Compound, Symmetry, Case, Functional, Result
LiGa2AsS2, I-4m2, -, ML-r²SCAN, mean lattice thermal conductivity with one isotope of each element at 300 K by the Boltzmann equation in r2SCAN 21.8 W/(m K)
ordered Zr3Te1.5S5.5Pb, P1, temp. 300 K, ML-r2SCAN+rVV10, isotopically pure lattice thermal conductivity 1.45 W/(m K)
AlTiTaO6 (aluminum titanium tantalum oxide), P21212, temp. 300 K, ML-r²SCAN, isotopically pure lattice thermal conductivity 6.4 W/(m K)
TlLaTe2 (thallium lanthanum telluride), R-3m, -, ML-r²SCAN, mean lattice thermal conductivity with one isotope of each element at 300 K by the Boltzmann equation in r2SCAN 1.05 W/(m K)
Ba2Ge3O8, C2/m, temp. 300 K, ML-r²SCAN, isotopically pure lattice thermal conductivity 3.4 W/(m K)
Ba7Zr(BO3)6, R-3, -, ML-r²SCAN, mean lattice thermal conductivity with one isotope of each element at 300 K by the Boltzmann equation in r2SCAN 1.02 W/(m K)
CsNa5As2, P3m1, at 300 K, ML-r2SCAN+rVV10, isotopically pure lattice thermal conductivity 0.79 W/(m K)
CsLaSe2, P63/mmc, at 300 K, ML-r2SCAN+rVV10, isotopically pure lattice thermal conductivity 2.43 W/(m K)
zinc tin diphosphide, P-4m2, temperature: 300, ML-r²SCAN, mean lattice thermal conductivity with one isotope of each element at 300 K by the Boltzmann equation in r2SCAN 60 W/(m K)
HfPtGe (hafnium platinum germanide), F-43m, -, ML-r²SCAN, mean lattice thermal conductivity with one isotope of each element at 300 K by the Boltzmann equation in r2SCAN 19.4 W/(m K)
CaP4O7, C2/c, temp. 300 K, ML-r²SCAN, isotopically pure lattice thermal conductivity 2.64 W/(m K)
Tl(NO3)2, P1, temperature: 300, ML-r²SCAN, mean lattice thermal conductivity with one isotope of each element at 300 K by the Boltzmann equation in r2SCAN 0.61 W/(m K)
La3Au3Bi2As2 (lanthanum gold bismuth arsenide), I213, temperature: 300, ML-r²SCAN, mean lattice thermal conductivity with one isotope of each element at 300 K by the Boltzmann equation in r2SCAN 1.14 W/(m K)
GaF3, Cmcm, at 300 K, ML-r²SCAN, isotopically pure lattice thermal conductivity 6.7 W/(m K)
Y2Mg(SO4)2(TeO3)2, P-1, at 300 K, ML-r²SCAN, isotopically pure lattice thermal conductivity 1.77 W/(m K)
Cs3HTe2, P21/c, temp. 300 K, ML-r²SCAN, isotopically pure lattice thermal conductivity 0.312 W/(m K)
Zn75In4Cr25N104, P1, temperature: 300, ML-r²SCAN, mean lattice thermal conductivity with one isotope of each element at 300 K by the Boltzmann equation in r2SCAN 14.4 W/(m K)
BaTiTeO6, P-1, -, ML-r²SCAN, mean lattice thermal conductivity with one isotope of each element at 300 K by the Boltzmann equation in r2SCAN 3.7 W/(m K)
diindium pentatelluride, Cc, temp. 300 K, ML-r2SCAN+rVV10, isotopically pure lattice thermal conductivity 1.27 W/(m K)
Zr2Ga2SnO8 (zirconium gallium tin oxide), C2/c, temp. 300 K, ML-r²SCAN, isotopically pure lattice thermal conductivity 1.96 W/(m K)
CuAl2AsSe2, I-4m2, -, ML-r²SCAN, mean lattice thermal conductivity with one isotope of each element at 300 K by the Boltzmann equation in r2SCAN 8.9 W/(m K)
TlCaTeI, Pmn21, at 300 K, ML-r2SCAN+rVV10, isotopically pure lattice thermal conductivity 0.54 W/(m K)
La2Ti3O9 (lanthanum titanium oxide), P-1, temp. 300 K, ML-r²SCAN, isotopically pure lattice thermal conductivity 2.32 W/(m K)
GaGeSe, R-3m, -, ML-r2SCAN+rVV10, mean lattice thermal conductivity with one isotope of each element at 300 K by the Boltzmann equation in r2SCAN 17.0 W/(m K)